Values estimated by a neural network for real and hypothetical materials (not simulated directly)

According to ML-r2SCAN, Nb2AgRh (Pmmn) has a reflectivity at the dip wavelength of 52.0 %.
At the ML-r2SCAN level, Rb9La3Zn46Te2 (P3m1) shows a reflectivity at the dip wavelength of 57.6 %.
At the ML-r2SCAN level, PdFe6Y (P-6m2) shows a reflectivity at the dip wavelength of 51.5 %.
At the ML-r2SCAN level, MgAlZn5 (P4/mmm) shows a reflectivity at the dip wavelength of 76.3 %.
According to ML-r2SCAN, GaAlGe (Pnma) has a reflectivity at the dip wavelength of 74.8 %.
At the ML-r2SCAN level, Gd4ON3 (Pm-3m) shows a reflectivity at the dip wavelength of 8.2 %.
According to ML-r2SCAN, Ca3Ag4Si4 (Immm) has a reflectivity at the dip wavelength of 33.7 %.
According to ML-r2SCAN, Ba2CaPd2 (Immm) has a reflectivity at the dip wavelength of 38.6 %.
According to ML-r2SCAN, Y2RhPt3Ag4 (P-4m2) has a reflectivity at the dip wavelength of 49.4 %.
According to ML-r2SCAN, ErPtIn (P-62m) has a reflectivity at the dip wavelength of 43.0 %.
According to ML-r2SCAN, Co3Ni2Pd2 (C2/m) has a reflectivity at the dip wavelength of 62.1 %.
According to ML-r2SCAN, ScPdTl (P-62m) has a reflectivity at the dip wavelength of 46.7 %.
At the ML-r2SCAN level, BaAu6Si (R-3m) shows a reflectivity at the dip wavelength of 53.7 %.
According to ML-r2SCAN, PrRu2Ga2 (I4/mmm) has a reflectivity at the dip wavelength of 47.8 %.
According to ML-r2SCAN, ZrTi2InAs (P4/mmm) has a reflectivity at the dip wavelength of 46.7 %.
According to ML-r2SCAN, La6NiBi5 (Immm) has a reflectivity at the dip wavelength of 38.4 %.
At the ML-r2SCAN level, Mg2Pd3Sn2 (R3m) shows a reflectivity at the dip wavelength of 24.6 %.
According to ML-r2SCAN, Pt2InAu3 (P-3m1) has a reflectivity at the dip wavelength of 48.7 %.
At the ML-r2SCAN level, Ca4Ag3Si (Pm) shows a reflectivity at the dip wavelength of 49.8 %.
At the ML-r2SCAN level, Ba2Pd5Si4 (Fmmm) shows a reflectivity at the dip wavelength of 33.3 %.
According to ML-r2SCAN, Mn6Cd4Pd5O10F10 (Pmc21) has a reflectivity at the dip wavelength of 16.2 %.
According to ML-r2SCAN, MoLiP (P-62m) has a reflectivity at the dip wavelength of 43.8 %.
At the ML-r2SCAN+rVV10 level, Sr6Ca2Al9Ga3Bi8 (C2/m) shows a reflectivity at the dip wavelength of 47.3 %.
At the ML-r2SCAN level, LaMg2Au4Zn (R-3m) shows a reflectivity at the dip wavelength of 60.3 %.
According to ML-r2SCAN, titanium nickel stannide (P-62m) has a reflectivity at the dip wavelength of 47.5 %.
According to ML-r2SCAN, Fe8C (Fm-3m) has a reflectivity at the dip wavelength of 48.5 %.
According to ML-r2SCAN, Ti3ZnGa4 (Pmna) has a reflectivity at the dip wavelength of 44.4 %.
At the ML-r2SCAN level, GeYSe2 (Pna2_1) shows a reflectivity at the dip wavelength of 28.8 %.
According to ML-r2SCAN, Zr3Mn2Cu (P4/mmm) has a reflectivity at the dip wavelength of 39.9 %.
At the ML-r2SCAN level, Ca2PdAl3 (P6_3/mmc) shows a reflectivity at the dip wavelength of 51.4 %.
According to ML-r2SCAN, Cu2Au6Si (C2/m) has a reflectivity at the dip wavelength of 52.8 %.
According to ML-r2SCAN, Sr2ZnPd3Ge4 (P-4m2) has a reflectivity at the dip wavelength of 33.4 %.